Estimates, from a fitted model

Table. ML-estimated band gap [eV].
Ca2.86Tb1.14Bi3 (space group I-43d), 0.22
Ta₂Gd₂Cs₂S₉ (space group C2/m, #12), 1.9
TcRb₂Cl₆, 2.2
Ba0.03Sr1.97CdSb2, 0.9
AlZn₂CuSe₄, 2.4
H₆N₄W₂O₃, 3.5
BaIn2SiS6, 3.1
Al₂CuS₄, 1.5
IrGe₃P₃ (space group Cm, #8), 1.3
Na₂Si₂Hg₃Se₈, 2.3
CH₆NSnF₃, 4.8
CaZrO₀.₅S₂.₅, 2.4
CuI₂ (space group I4₁/acd, #142), 1.5
Lu₁.₁₈In₀.₈₂S₃, 2.3
Pb₀.₃₉₆Si₀.₀₀₄Ca₀.₃Sr₀.₃MoO₄, 3.5
GeS₀.₀₂Se₀.₉₈, 1.2
Al₁.₀₂In₁.₉₆Ga₁.₀₂PSb₃, 0.9
PrCo3S6, 0.65
EuAg₂GeSe₄, 1.8
SnGaHgTe₄, 0.9
OsBiS, 0.59
Sb₂S₅, 1.9
Al₂O₂.₄Te₀.₆, 3.9
BiOBr₀.₁₆I₀.₈₄, 1.7